Estimated by a model fitted to DFT

[ML-r²SCAN+rVV10] K (110)/HfSi2 (111) (remark: this method has passed no lab check, and failed one on pairs that react): ideal work of separation (W_sep) = 1.11 J/m²
[ML-r²SCAN+rVV10] R-3m CuInO2 (11-20)/F-43m GaN (110): separation work = 1.4 J/m²
[ML-r²SCAN+rVV10] P63/mmc Re(10-11) on P63/mmc Mg(0001): separation work = 3.1 J/m²
[ML-r²SCAN+rVV10] P4/mmm TaRu (110)/Pm-3m TmAu (111): separation work = 3.25 J/m²